β-Al1.25In0.5Ga0.25O3/β-Al0.75In0.25GaO3 interface, (−201) orientation, at the in-plane lattice constant of β-Sc0.25Ga1.75O3
functional: an ML model of a dielectric-dependent hybrid + SOC
remark: this method failed a lab check
CBO (β-Al0.75In0.25GaO3 relative to β-Al1.25In0.5Ga0.25O3): -0.09 eV

β-Al0.75Ga1.25O3/β-Al1.25Ga0.75O3 on β-AlGaO3(010)
functional: an ML model of a dielectric-dependent hybrid + SOC
remark: this method failed a lab check
CBO (β-Al1.25Ga0.75O3 relative to β-Al0.75Ga1.25O3): 0.55 eV

KNbO3/PbHfO3 interface, (001) orientation, at the in-plane lattice constant of BiInO3
functional: an ML model of a dielectric-dependent hybrid + SOC
remark: this method failed a lab check
CBO (PbHfO3 relative to KNbO3): 1.20 eV

Ba0.5Sr0.5Hf0.75Ti0.25O3/Sr0.5Pb0.5Sn0.5Ti0.5O3 on Ba0.5Pb0.5Hf0.5Ti0.5O3(001)
functional: an ML model of a dielectric-dependent hybrid + SOC
remark: this method failed a lab check
CBO (Sr0.5Pb0.5Sn0.5Ti0.5O3 relative to Ba0.5Sr0.5Hf0.75Ti0.25O3): 0.08 eV

PbHf0.75Sn0.25O3/Sr0.5Pb0.5HfO3 on SrZr0.5Sn0.5O3(001)
functional: an ML model of a dielectric-dependent hybrid + SOC
remark: this method failed a lab check
CBO (Sr0.5Pb0.5HfO3 relative to PbHf0.75Sn0.25O3): 0.96 eV

β-Al0.25Ga1.75O3/β-Al0.25In0.5Ga1.25O3 interface, (010) orientation, at the in-plane lattice constant of β-Al0.75Ga1.25O3
functional: an ML model of a dielectric-dependent hybrid + SOC
remark: this method failed a lab check
CBO (β-Al0.25In0.5Ga1.25O3 relative to β-Al0.25Ga1.75O3): -0.64 eV

Ba0.5Sr0.5TiO3/KTaO3 on SrTiO3(001)
functional: an ML model of a dielectric-dependent hybrid + SOC
remark: this method failed a lab check
CBO (KTaO3 relative to Ba0.5Sr0.5TiO3): 0.03 eV

KNb0.5Sb0.5O3/BiSc0.25In0.75O3 interface, (001) orientation, at the in-plane lattice constant of CaZrO3
functional: an ML model of a dielectric-dependent hybrid + SOC
remark: this method failed a lab check
CBO (BiSc0.25In0.75O3 relative to KNb0.5Sb0.5O3): 0.37 eV

β-Ga2O3/β-Al0.75In0.5Ga0.75O3 interface, (001) orientation, at the in-plane lattice constant of β-AlGaO3
functional: an ML model of a dielectric-dependent hybrid + SOC
remark: this method failed a lab check
CBO (β-Al0.75In0.5Ga0.75O3 relative to β-Ga2O3): -0.05 eV

La0.5Bi0.5InO3/BaTiO3 interface, (001) orientation, at the in-plane lattice constant of LaScO3
functional: an ML model of a dielectric-dependent hybrid + SOC
remark: this method failed a lab check
CBO (BaTiO3 relative to La0.5Bi0.5InO3): -1.35 eV

YAl0.25Lu0.75O3/SrSnO3 on LaScO3(001)
functional: an ML model of a dielectric-dependent hybrid + SOC
remark: this method failed a lab check
CBO (SrSnO3 relative to YAl0.25Lu0.75O3): -3.04 eV

BaTiO3/AgTa0.5Nb0.5O3 interface, (001) orientation, at the in-plane lattice constant of AgTa0.25Nb0.75O3
functional: an ML model of a dielectric-dependent hybrid + SOC
remark: this method failed a lab check
CBO (AgTa0.5Nb0.5O3 relative to BaTiO3): -0.13 eV

LaAl0.25Sc0.75O3/KTaO3 interface, (001) orientation, at the in-plane lattice constant of SrZr0.75Sn0.25O3
functional: an ML model of a dielectric-dependent hybrid + SOC
remark: this method failed a lab check
CBO (KTaO3 relative to LaAl0.25Sc0.75O3): -2.50 eV

NaTaO3/PbHfO3 interface, (001) orientation, at the in-plane lattice constant of LaYO3
functional: an ML model of a dielectric-dependent hybrid + SOC
remark: this method failed a lab check
CBO (PbHfO3 relative to NaTaO3): 0.26 eV

YScO3/PbTi0.75Ge0.25O3 interface, (001) orientation, at the in-plane lattice constant of SrTiO3
functional: an ML model of a dielectric-dependent hybrid + SOC
remark: this method failed a lab check
CBO (PbTi0.75Ge0.25O3 relative to YScO3): -3.24 eV

PbSnO3/LaScO3 interface, (001) orientation, at the in-plane lattice constant of LaLuO3
functional: an ML model of a dielectric-dependent hybrid + SOC
remark: this method failed a lab check
CBO (LaScO3 relative to PbSnO3): 2.65 eV

Sr0.5Pb0.5HfO3/KNbO3 interface, (001) orientation, at the in-plane lattice constant of PbHf0.25Ti0.75O3
functional: an ML model of a dielectric-dependent hybrid + SOC
remark: this method failed a lab check
CBO (KNbO3 relative to Sr0.5Pb0.5HfO3): -2.04 eV

AgNbO3/LaAl0.5Sc0.5O3 interface, (001) orientation, at the in-plane lattice constant of BaSn0.5Ti0.5O3
functional: an ML model of a dielectric-dependent hybrid + SOC
remark: this method failed a lab check
CBO (LaAl0.5Sc0.5O3 relative to AgNbO3): 3.13 eV

NaNbO3/BiGaO3 on SrTiO3(001)
functional: an ML model of a dielectric-dependent hybrid + SOC
remark: this method failed a lab check
CBO (BiGaO3 relative to NaNbO3): 0.74 eV

Y0.5Bi0.5ScO3/CaZr0.25Ti0.75O3 interface, (001) orientation, at the in-plane lattice constant of NdGaO3
functional: an ML model of a dielectric-dependent hybrid + SOC
remark: this method failed a lab check
CBO (CaZr0.25Ti0.75O3 relative to Y0.5Bi0.5ScO3): -1.25 eV

PbZr0.5Ti0.5O3/SrZr0.75Ti0.25O3 interface, (001) orientation, at the in-plane lattice constant of SrZrO3
functional: an ML model of a dielectric-dependent hybrid + SOC
remark: this method failed a lab check
CBO (SrZr0.75Ti0.25O3 relative to PbZr0.5Ti0.5O3): 0.44 eV

β-AlIn0.5Ga0.5O3/β-AlIn0.25Ga0.75O3 interface, (−201) orientation, at the in-plane lattice constant of β-Al0.5Ga1.5O3
functional: an ML model of a dielectric-dependent hybrid + SOC
remark: this method failed a lab check
CBO (β-AlIn0.25Ga0.75O3 relative to β-AlIn0.5Ga0.5O3): 0.38 eV

BaSn0.5Ti0.5O3/PbTi0.5Ge0.5O3 interface, (001) orientation, at the in-plane lattice constant of NdGaO3
functional: an ML model of a dielectric-dependent hybrid + SOC
remark: this method failed a lab check
CBO (PbTi0.5Ge0.5O3 relative to BaSn0.5Ti0.5O3): -0.63 eV

BaZrO3/Ba0.5Pb0.5SnO3 interface, (001) orientation, at the in-plane lattice constant of Ba0.5Sr0.5HfO3
functional: an ML model of a dielectric-dependent hybrid + SOC
remark: this method failed a lab check
CBO (Ba0.5Pb0.5SnO3 relative to BaZrO3): -2.13 eV

Sr0.5Pb0.5TiO3/LaAl0.75Sc0.25O3 interface, (001) orientation, at the in-plane lattice constant of AgSbTe3
functional: an ML model of a dielectric-dependent hybrid + SOC
remark: this method failed a lab check
CBO (LaAl0.75Sc0.25O3 relative to Sr0.5Pb0.5TiO3): 2.27 eV

PbGeO3/Ba0.5Sr0.5TiO3 interface, (001) orientation, at the in-plane lattice constant of BaTi0.5Ge0.5O3
functional: an ML model of a dielectric-dependent hybrid + SOC
remark: this method failed a lab check
CBO (Ba0.5Sr0.5TiO3 relative to PbGeO3): 1.77 eV

SrZr0.5Sn0.5O3/Sr0.5Pb0.5HfO3 interface, (001) orientation, at the in-plane lattice constant of BiAl0.75Sc0.25O3
functional: an ML model of a dielectric-dependent hybrid + SOC
remark: this method failed a lab check
CBO (Sr0.5Pb0.5HfO3 relative to SrZr0.5Sn0.5O3): -1.40 eV

β-Al0.25In0.25Ga1.5O3/β-Al0.75Ga1.25O3 interface, (010) orientation, at the in-plane lattice constant of β-AlGaO3
functional: an ML model of a dielectric-dependent hybrid + SOC
remark: this method failed a lab check
CBO (β-Al0.75Ga1.25O3 relative to β-Al0.25In0.25Ga1.5O3): 0.89 eV

SrZr0.75Hf0.25O3/KNbO3 interface, (001) orientation, at the in-plane lattice constant of LaGaO3
functional: an ML model of a dielectric-dependent hybrid + SOC
remark: this method failed a lab check
CBO (KNbO3 relative to SrZr0.75Hf0.25O3): -2.71 eV

β-Al1.25In0.5Ga0.25O3/β-Al0.75In0.5Ga0.75O3 interface, (−201) orientation, at the in-plane lattice constant of β-Ga2O3
functional: an ML model of a dielectric-dependent hybrid + SOC
remark: this method failed a lab check
CBO (β-Al0.75In0.5Ga0.75O3 relative to β-Al1.25In0.5Ga0.25O3): -0.43 eV

AgNbO3/KNb0.75Sb0.25O3 interface, (001) orientation, at the in-plane lattice constant of SrTiO3
functional: an ML model of a dielectric-dependent hybrid + SOC
remark: this method failed a lab check
CBO (KNb0.75Sb0.25O3 relative to AgNbO3): 0.04 eV

PbHf0.75Sn0.25O3/PbTiO3 interface, (001) orientation, at the in-plane lattice constant of CaTiO3
functional: an ML model of a dielectric-dependent hybrid + SOC
remark: this method failed a lab check
CBO (PbTiO3 relative to PbHf0.75Sn0.25O3): -0.27 eV